# Approximate values from a learned model for real and hypothetical materials

| Compound | Space group | Case | Method | Remark | Result |
|---|---|---|---|---|---|
| CeCuSe2 | P21/c | (20-1) facet | an ML model of the study of adsorption in HSE06+D4 (starting from r2SCAN's structures) | - | S adsorption energy (HSE06+D4) -0.4 eV |
| LaTcO4(CO3) | Pca21 | (010) facet | ML-r2SCAN+rVV10 | - | IP 8.3 eV |
| YPt2CdBi2 | I-42d | (100) facet | ML-r2SCAN+rVV10 | - | electron work function 4.1 eV |
| BeCuB5Ir2S7 | P-1 | - | ML-r²SCAN | - | static dielectric constant ε0 11 |
| MgCdBa2Te4 | C2/m | - | ML-r²SCAN | - | clamped-ion permittivity ε∞ computed with the r2SCAN functional 6.7 |
| ML antimonene/MoSi2 (110) interface | - | - | ML-r2SCAN+rVV10 with HSE06 band edges | this method failed a lab check | φBn 0.7 eV |
| Th2COSe | P3m1 | - | ML-GW (G0W0@r2SCAN) | - | predicted band gap Eg 1.9 eV |
| C12H14CsN7S3 | C2/c | - | ML-r2SCAN+rVV10 | - | conduction-band effective mass 5 m0 |
| GeO2 | Pbcn | P_Ge defect | ML-r2SCAN with HSE06 band edges | further charges may be stable | (0/−1) charge transition level above the VBM 4.3 eV |
| Na2Sr2Si5O13 | P-1 | (112) surface, from the bulk band edges | ML-r²SCAN | - | IP 6.6 eV |
| Tm4Ir7Ge6 | Im-3m | - | ML-r²SCAN | - | intraband plasma energy at the r2SCAN level 2.6 eV |
| Os3Te2Br6 | P-4b2 | - | ML-HSE06 | - | predicted band gap Eg 1.2 eV |
| a-SiO2–Y2O3–Al2O3 (78.8 mol% SiO2, 13.3 mol% Y2O3, 7.9 mol% Al2O3) | - | - | ML-r²SCAN | a learned potential made the glass | energy of formation -3.1 eV atom⁻¹ |
| Ba6In2Ga | P42/mnm | - | ML-r²SCAN | - | plasma frequency ωp 1.5 eV |
| BaGa2Ge2 | I4/mmm | (001) facet | an ML model of the study of adsorption in HSE06 (starting from r2SCAN's structures) | - | E_ads(H) from HSE06 0.1 eV |
| TlAgNi2O4 | R-3m | (10-14) facet | ML-r²SCAN | - | IP 5.0 eV |